Machine-learning estimates, not calculations

Crystal  Functional  Remark  Ideal work of separation [J m-2]
RbCl(100) on NaScO2(10-14)  surrogate r2SCAN+rVV10  -  0.37
Ru(10-11) on Y2C(0001)  surrogate r2SCAN+rVV10  -  3.71
Ti8C5(01-12) on TmMg(100)  surrogate r2SCAN+rVV10  -  2.36
MgCu2(110) on Cu6Sn5(100)  surrogate r2SCAN+rVV10  -  2.47
Ni3Sn4(100) on tetragonal YSi2(101)  surrogate r2SCAN+rVV10  -  2.93
ZrAl3(001) on Ho(10-10)  surrogate r2SCAN+rVV10  -  2.9
interface between Pt(001) and Sr-terminated orthorhombic perovskite-type SrZrO3(010)  surrogate r2SCAN+rVV10  this method failed a lab check: a work of adhesion's change between two substrates  1.52